Surrogate-model predictions for known or invented materials

compound  symmetry  system  method  remark  result
orthorhombic HfSi(210)/cubic AlSb(111)B interface, coincidence cell 3  -  -  ML-r2SCAN+rVV10 with HSE06 band edges  this method failed a lab check  Ec − EF at the interface 1.15 eV
(10-110)-oriented TlErSe2 surface  R-3m, rhombohedral  from the bulk band edges  ML-r2SCAN+rVV10  4f levels left out  ionization potential 4.42 eV
(111)-oriented Zr2TcRh surface  Fm-3m, cubic  -  ML-RPBE  -  *CO adsorption energy ΔE from RPBE -2.15 eV
interface of Ge with Si0.21875Ge0.6875Sn0.09375 on Si0.5Ge0.5(001)  -  -  ML-HSE06 + SOC  this method failed a lab check  barrier height for holes going from Ge to Si0.21875Ge0.6875Sn0.09375 0.00 eV